Estimates, from a fitted model

Columns: ML-estimated band gap energy [eV]; ML-estimated formation enthalpy [eV/atom]; ML-estimated highest zone-center phonon frequency [cm⁻¹]
Zn₀.₂Mg₀.₈WO₄, 4.1 -2.52 926
Cs₁.₆Rb₀.₄ZrCl₆, 4.7 -2.31 337
C₄H₁₉Cs₁₉Hg₇In₄Te₁₉ (space group Cmcm), 1.8 -0.49 1519
SnIn₄S₇, 2.0 -0.67 344
LiVCoRe2O8, 0.9 -1.93 808
K0.9Na0.1CrSe2, 1.4 -1.02 270
Bi₂I₀.₇BrCl₀.₃O₂, 1.9 -1.14 504
EuWSe₄Br (space group C2/m), 1.2 -0.99 322
Sb₀.₇₅Bi₁.₂₅Se₃, 0.78 -0.27 201
Ba₂TiS₃F₂, 1.9 -2.79 497
Fe₀.₂₅Ru₀.₇₅Sb₂, 0.12 -0.16 260
GeSrSe₃, 2.0 -1.14 307
Ga₁.₉₄B₀.₀₆O₃, 4.9 -2.27 929
CsBiSn₂Te₆ (space group R3̄m), 0.54 -0.39 184
Eu₂GdYTe₅, 1.1 -1.73 169
As₀.₄Rb₂S₆Sb₁.₆, 2.2 -0.68 439